Values estimated by a neural network for possibly hypothetical materials (not simulated directly).

compound & symmetry & functional & result \\
\hline
ZrIrSi & Pnma & ML-r²SCAN+rVV10 & bulk modulus 221 GPa \\
BaCo4(TeO3)4Cl2 & C2/c & ML-r²SCAN+U+rVV10 & formation energy -1.44 eV/atom \\
Al2Ir3Ti(0001) surface & P-3m1, no. 164 & ML-r²SCAN & adsorption energy of Cl by r2SCAN -1.32 eV \\
CoCd2TeO6 & P2_1/c, no. 14 & ML-r²SCAN+U & shear modulus 62 GPa \\